Source of all values: a machine-learned model estimating the named method's output, not calculations or measurements. Some random noise has been added.

The table lists the estimated r2SCAN+rVV10 relaxed adhesion energy (work per area to split the interface, minimized over which surface keeps the impurity) for Ag(111) on FeB-type HfSi(111) with 6.2 atoms of C per square nanometre trapped beneath the film (remark: this method has passed no lab check, and failed one on pairs that react) as 1.8 J/m².
The estimated r2SCAN data give the relaxed work of separation for bixbyite-type Sc2O3(110) coated with Ba(110), with F at a coverage of 1.88 ML at the boundary (remark: not checked against measurements) as 1.1 J/m².
Method: estimated r2SCAN+rVV10; property: work of adhesion (energy per area to part the interface into relaxed surfaces, leaving the impurity where the energy is lower); structure: In(101) deposited over 6.4 atoms/nm² of H on Sr-ended SrMoO3(001) (cubic perovskite structure) (remark: this method has passed no lab check, and failed one on pairs that react); value: about 0.87 J/m².
In estimated r2SCAN+rVV10, the work of adhesion (energy per area to part the interface into relaxed surfaces, leaving the impurity where the energy is lower) associated with Cu(111) on Ta-ended Ta2N(0001) (ε-Fe2N structure) with 0.62 ML of F between them (remark: this method has passed no lab check, and failed one on pairs that react) is 0.5 J/m2.
Within estimated r2SCAN, the separation energy per unit area (after relaxation, impurity kept on the side that minimizes the energy) for In(101) on NaF(001) (rock salt structure) with 5.2 atoms/nm² of S where the two meet (remark: not checked against measurements) comes to 0.4 J/m².
We consider Au(001) in contact with B-ended NbB2(0001) (aluminium diboride structure) across an interface containing an amount of H equivalent to 0.58 ML (remark: this method has passed no lab check, and failed one on pairs that react), for which the estimated r2SCAN+rVV10 relaxed work of separation (impurity left on the energetically preferred surface) is 1.6 J/m2.
If estimated r2SCAN+rVV10 is used for rock salt-type NbC(001) covered first with Cl impurities at 7.3e14 cm⁻² and then with Mg(0001) (remark: this method has passed no lab check, and failed one on pairs that react), the resulting relaxed work of separation (impurity left on the energetically preferred surface) is 0.3 J/m2.
With exchange and correlation described by estimated r2SCAN+rVV10, the work of separation (relaxed separated slabs minus the joined interface, per unit area, with the impurity on its preferred side) for Mo(110) in contact with ZrO2(001) (tetragonal zirconia structure) across an interface containing C impurities at 4.4e14 cm⁻² (remark: this method failed a lab check: a work of adhesion's change between two substrates) is 1.6 J/m2.
Here the relaxed work of separation (cost per unit area of detaching the film, with the impurity on the more favourable face) for La(111)/rock salt-type TaC(110) with a sheet density of 5.9e14 Si atoms per cm² between film and substrate (remark: not checked against measurements) is given by estimated r2SCAN as about 3.25 J/m2.
In estimated r2SCAN, the separation energy per unit area (after relaxation, impurity kept on the side that minimizes the energy) associated with TiAl(101)/Al-ended 211 MAX-type Ti2AlN(0001) with Mn at 8.4 atoms per nm² between film and substrate (remark: not checked against measurements) is about 3.3 J/m2.
If estimated r2SCAN is used for Tl(0001) on MoB2(01-12) (rhombohedral MoB2 structure) with N at 1.42 monolayer coverage between them (remark: not checked against measurements), the resulting relaxed separation work is 0.8 J/m2.
The table lists the estimated r2SCAN film-substrate work of separation (including relaxation, with the impurity remaining on the surface where it is more stable) for CuAu(101) on YB6(111) (calcium hexaboride structure) with 4.3 atoms of H per square nanometre where the two meet (remark: not checked against measurements) as 1.1 J/m².
